Estimates, from a fitted model

For each compound: ML-estimated tensile modulus [GPa]; ML-estimated highest phonon frequency ω_max [cm⁻¹]
Ti₀.₀₉Cr₀.₉₁C: 378, 770
RuC: 399, 585
Er₀.₉₇Sm₀.₀₃Si₁.₆₇: 145, 393
AgScSnSe₄: 48.1, 262
Na8SiO6: 69, 766
H5Cs3ON2 (P21/c): 16.3, 2583
Er2Yb2Lu2Si6S21: 68, 598
In₈Mn₄Sm: 97, 212
Al₀.₉₄Ga₀.₀₆N: 312, 780
Zr₀.₉₅F₀.₀₅: 95, 248
Si₂₄Ag₄: 114, 482
Fe₀.₁₉₂Cu₁.₇₂₈O₀.₇₈N₀.₃: 81, 693
Nb₀.₆₅Mn₂.₃₅: 213, 305
Co₁₀Pt₃H₄O₁₈: 144, 1441
Ca₀.₉Zn₀.₁S₀.₉₇: 94, 297
Ti2OsC: 292, 600
TiHf₃.₃Nb₀.₇CN₄: 409, 681
Dy₄Ga₂₀Ni₁₁: 160, 288
H₁₀Li₅S₅N₂: 25.2, 2882
Zr₃GaN₂: 259, 527
V₄Co₉Cu₂: 236, 307
MnFeCu: 145, 285
Hf₀.₅₁O₀.₄₉C: 233, 1310
Dy₁.₉₅Tm₀.₀₅S₃: 99, 340
Zr₃Si: 166, 330
Ni₀.₇₇Cr₀.₂₃: 247, 270
AuBr₅: 13.7, 285
Ge₀.₄Mn₃.₆N₀.₉₅: 200, 570
Ti₃Zr₂O₃N₂: 296, 607
HoNi₄In₂: 131, 266
Yb₂Si₃O₉: 155, 1093
V₀.₈Ta₀.₂C₀.₈₈: 441, 776